Rough figures, taken from calculations and perturbed at random.

Within the approximate HSE06 hybrid DFT approximation, the transition level below conduction band (-1/-2) for the S–vacancy complex (SN–VGa) in hexagonal GaN (remark: S_N–v_Ga can rearrange into a lower defect) takes the value about 1.35 eV.
With approximate r2SCAN+rVV10, the work of separation for the trigonal Ag<sub>2</sub>BaS<sub>2</sub>(0001)/SiO<sub>2</sub>(110) (I-42d) interface is 1.31 J/m².
The entry for the vacancy–H complex (V<sub>Al</sub>–H<sub>i</sub>) in theta-Al<sub>2</sub>O<sub>3</sub> (C2/m) (remark: v_Al–H_i(-4) may not be converged) records the approximate HSE06 hybrid DFT transition level below conduction band (-2/-4) as 0.4 eV.
Using approximate dielectric-dependent hybrid + spin-orbit coupling, we find that the electron barrier from the first layer into the second for LaGa<sub>0.25</sub>Y<sub>0.75</sub>O<sub>3</sub>/SrHfO<sub>3</sub> grown on BaHf<sub>0.25</sub>Ti<sub>0.75</sub>O<sub>3</sub>(001) (remark: this method failed a lab check: barrier for electrons) is -0.5 eV.
The value we adopt for the approximate r2SCAN meta-GGA transition level above valence band (0/-1) of the O–Ti complex (ON–TiAl) in 2H-AlN is about 4.3 eV.
Next is Rh Σ11(113) with P_i at GB site 1, where approximate r2SCAN meta-GGA puts the segregation energy per defect at about -0.50 eV.
Estimated conduction offset (film less substrate) for rhombohedral LaAlO<sub>3</sub>(0001) covered by orthorhombic Si<sub>2</sub>N<sub>2</sub>O(110) (approximate r2SCAN+rVV10 with HSE06 band edges): 3.72 eV.
Going by approximate PBE0, the binding energy (positive if they attract) (Y_Al(0) + N_i(+1) → Y_Al–N_i(+1)) for the Y–N complex (Y<sub>Al</sub>–N<sub>i</sub>) in wurtzite AlN (P6<sub>3</sub>mc) should be about 0.1 eV.
The entry for crystalline TaTiC2 on amorphous Al2O3 with 4.5 O/nm² between them (remark: a learned potential made the glass) records the approximate r2SCAN meta-GGA unrelaxed work of separation as 2.5 J/m².
Within the approximate r2SCAN+rVV10 approximation, the work of separation for the trigonal Ti<sub>2</sub>O(0001)/tetragonal Zn<sub>3</sub>P<sub>2</sub>(101) interface (remark: this method failed a lab check: work of separation) takes the value 2.68 J/m².
The approximate r2SCAN meta-GGA lowest energy found relative to the nearest pair (charge 0, 4.37 Å apart) for the Zn–Zr complex (ZnAl–ZrAl) in wurtzite AlN is about 0.27 eV.
For cubic BP(110) covered by cubic RbCaF<sub>3</sub>(110), the valence offset (film less substrate) at the approximate r2SCAN+rVV10 with HSE06 band edges level of theory is -6.0 eV.
The value we adopt for the approximate r2SCAN meta-GGA segregation energy (from the interior of Al0.25Ga0.75As) of the Fe-on-Al or Fe-on-Ga substitutional defect at the interface of Al<sub>0.25</sub>Ga<sub>0.75</sub>As on (001) GaAs (1.56 × 10¹⁴ atoms per square centimeter) is about 0.0 eV.
If you need the transition level above valence band (0/-1) for the vacancy–vacancy complex (VGa–VO) in InGaZnO<sub>4</sub> (P2/m, alloy in an ordered configuration), approximate HSE06 hybrid DFT gives 0.99 eV.
We report the approximate LDA (Quantum ESPRESSO, on a learned potential's structure) segregation energy per defect for Cu Σ9(221) GB + V_Cu (loose site) as about -0.9 eV.
Our approximate HSE06 + spin-orbit coupling estimate of the electron barrier from the first layer into the second for Ge/Al<sub>0.3125</sub>Ga<sub>0.6875</sub>As grown on GaAs(110) (remark: this method failed a lab check: barrier for electrons) is about 0.46 eV.
The binding energy (positive if they attract) (between neutral defects) for the In–Li complex (In<sub>Ge</sub>–Li<sub>i</sub>) in diamond-cubic Ge (Fd-3m), according to approximate HSE06 hybrid DFT, is about 1.04 eV.
In the case of Sb for Si in plane 2 (site 2, with 4 Si as neighbours) at a contact of amorphous Ni0.50Si0.50 on Si, sample 4, the shift of the electron barrier from approximate r2SCAN (VASP, relaxed) is about -0.40 eV.
